Values estimated by a neural network for materials that may not exist.

formula	space group	method	Poisson ratio
gallium molybdenum carbide (Ga<sub>2</sub>MoC<sub>6</sub>)	P6/mmm	ML-DFT-r2SCAN	0.264
PrMnCo2	P4/mmm	ML-DFT-r2SCAN	0.300
Y<sub>6</sub>Ti<sub>2</sub>Si<sub>2</sub>Ni<sub>3</sub>Ag<sub>9</sub>	Pmma	ML-DFT-r2SCAN	0.319
La<sub>4</sub>Ga intermetallic	I4/mmm	ML-DFT-r2SCAN	0.243
zirconium titanium copper telluride (Zr<sub>9</sub>TiCuTe<sub>10</sub>)	P-4	ML-DFT-r2SCAN	0.250
hafnium vanadium tin sulfide (HfV<sub>3</sub>Sn<sub>5</sub>S<sub>4</sub>)	P3m1	ML-r2SCAN+rVV10	0.272
GaSiTe	P63mc	ML-DFT-r2SCAN	0.215
scandium zirconium antimonide (Sc<sub>3</sub>Zr<sub>2</sub>Sb<sub>3</sub>)	P6<sub>3</sub>/mcm	ML-DFT-r2SCAN	0.269
MnCr<sub>3</sub>CoBiTe<sub>7</sub>	P4mm	ML-DFT-r2SCAN	0.284
Rb<sub>4</sub>Ag<sub>5</sub>(BO<sub>3</sub>)<sub>3</sub>	C2/c	ML-DFT-r2SCAN	0.344
Ba<sub>2</sub>PMnS<sub>5</sub>	Cmc2<sub>1</sub>	ML-r2SCAN+rVV10	0.314
yttrium orthoscandate (YScO<sub>3</sub>)	Ibca	ML-DFT-r2SCAN	0.300
Ta<sub>6</sub>Zn<sub>5</sub>Fe<sub>9</sub>Mo intermetallic	P-3m1	ML-DFT-r2SCAN	0.296
MgIr<sub>4</sub>Sn<sub>2</sub> intermetallic	Cmmm	ML-DFT-r2SCAN	0.300
HfNbIn	I4mm	ML-DFT-r2SCAN	0.309
TiNb<sub>2</sub>In intermetallic	P4/mmm	ML-DFT-r2SCAN	0.349